Predictions of a model fitted to DFT for known or invented materials (not calculations).

ML-DFT (r2SCAN) gives Ag2Ta3S6 (P42/m, No. 84) an enthalpy of formation of -0.90 eV per atom.

ML-DFT (r2SCAN) gives ZrHf2O6(21-31) surface (P6/mmm, No. 191) a surface formation energy of 1.05 J/m2.

an ML model of a dielectric-dependent hybrid+SOC gives the interface of KTa0.25Nb0.75O3 with CaHf0.75Sn0.25O3 on SrTiO3(001) (remark: this method failed a lab check) a conduction-band edge of CaHf0.75Sn0.25O3 above that of KTa0.25Nb0.75O3 of 3.42 eV.

ML-r2SCAN+rVV10 on a learned potential's paths predicts that K migration by the vacancy mechanism in K2IrSb (Cmcm) (charge: 1, path: the easiest) has a diffusion barrier of 0.31 eV.

ML-HSE06+SOC predicts that the interface of InGaAs (In content 12.5%) with GaAsSb (Sb content 81.25%) on GaAs(110) (remark: this method failed a lab check) has a valence-band edge of In0.125Ga0.875As above that of GaAs0.1875Sb0.8125 of -0.93 eV.

ML-hybrid DFT (HSE06) gives ZnNi3Pd4 (P-3m1, No. 164) an estimated electronic band gap of 0.00 eV.

ML-DFT (r2SCAN) predicts that amorphous Co0.83B0.09Si0.08 (remark: a learned potential made the glass; the modulus is about 15% above a fully relaxed glass's) has an E-modulus of 164 GPa.

ML-DFT (r2SCAN) gives Lu2ScAlO6 (C2/c, No. 15) (remark: without LO-TO splitting) a top zone-centre optical mode of 720 1/cm.